ML-r2SCAN+rVV10 gives Nb₆₂Cu₃₈ metallic glass (ρ = 2.833 g/cm³) (remark: a learned potential made the glass) an E-modulus of 167 GPa.
ML-r2SCAN meta-GGA gives Zr₆₃Hf₂₈Al₉ metallic glass (remark: a learned potential made the glass; the modulus is about 15% above a fully relaxed glass's) an E-modulus of 77 GPa.
ML-r2SCAN meta-GGA predicts that Ru₆₅Ge₁₂B₂₃ metallic glass (remark: a learned potential made the glass; the modulus is about 15% above a fully relaxed glass's) has an E-modulus of 171 GPa.
ML-r2SCAN+rVV10 gives a-Si₀.₅₆Sr₀.₂₈Ba₀.₁₆O₁.₃₁₆N₀.₁₆₃ (remark: a learned potential made the glass) an E-modulus of 66 GPa.
ML-r2SCAN+rVV10 gives a-Fe₈Co₈Si₄C₈₀ (ρ = 3.133 g/cm³) (remark: a learned potential made the glass) an E-modulus of 540 GPa.
ML-r2SCAN+rVV10 gives a-Hf₇₃N₂₇ (ρ = 2.935 g/cm³) (remark: a learned potential made the glass) an E-modulus of 200 GPa.
ML-r2SCAN+rVV10 gives a-Hf₀.₆₁Y₀.₃₉O₁.₁₄N₀.₄₄₃ (remark: a learned potential made the glass) an E-modulus of 135 GPa.
ML-r2SCAN+rVV10 predicts that a-(TiO₂)₀.₃₉₈(ZrO₂)₀.₃₀₁(SiO₂)₀.₂₂₆(Al₂O₃)₀.₀₇₅ (remark: a learned potential made the glass) has an E-modulus of 112 GPa.